Estimates, from a fitted model

For each compound: ML-estimated Young's modulus [GPa]; ML-estimated melting point [K]; ML-estimated thermal conductivity [W/(cm K)]; ML-estimated average atomic volume [Å³ per atom]; ML-estimated Debye temperature Θ_D [K]
GeS2O6, 44.8 638 0.048 14.21 318
tetragonal AlRh2 (space group I4/mcm), 212 1859 0.20 13.70 378
TiGeO4, 262 1575 0.050 10.06 675
Ba3Gd4O9, 128 2304 0.015 17.41 329
Nb0.98Fe2.02, 257 1921 0.14 13.19 456
Nb0.27Co2.73, 225 1598 0.32 11.74 434
SnB1.9Au0.1, 184 1409 0.27 12.99 441
CaFe2Sb2, 56 1360 0.025 20.8 218
cubic Ti0.8Mo0.2C (space group Fm-3m), 487 3125 0.28 10.33 880
AlAg2Fe, 105 1131 0.29 15.32 270
RbZr3P3O14, 124 1857 0.032 14.22 495
Zr4V6Cr3As6C5, 219 2017 0.10 13.37 451
Ta0.54Fe0.3P0.024Al0.136, 262 1939 0.063 15.10 336
BaGeTe3, 28.2 1054 0.0058 35.3 148
V2PbC, 151 1824 0.21 13.98 305
HfNbTaTbCoC5, 338 2520 0.13 11.83 516
Ti0.4W0.6C, 515 3071 0.31 10.27 642
B0.01C0.99, 1065 2280 13 5.84 2090
Ti0.61Nb0.39C, 499 3211 0.38 10.66 840
Bi0.19Sb1.81Te3, 48.2 852 0.012 32.1 165
Eu2Cd1.76Pd0.24As3, 71 1413 0.013 25.5 217
Na3B3H16N2, 21.1 589 0.024 9.41 376
Hf0.35Ti0.65, 117 1873 0.18 19.36 285
Ti0.07V0.93C, 446 2799 0.27 9.40 919
SiB, 302 1546 0.37 11.55 909
hexagonal YAl2.59Si0.41 (space group P63/mmc), 145 1625 0.24 19.03 457
Sn0.95Pb0.05, 51 492 0.25 28.8 187
ordered TiSi0.5Sn0.5, 164 1681 0.16 17.47 415
hexagonal Zr3SiC2 (space group P63/mmc), 297 2755 0.28 14.82 595
Zr3Ge (space group Pm-3n), 155 2018 0.11 20.7 277
GaAg3, 73 930 1.0 16.58 208
Ta2W5, 341 3295 1.1 16.42 347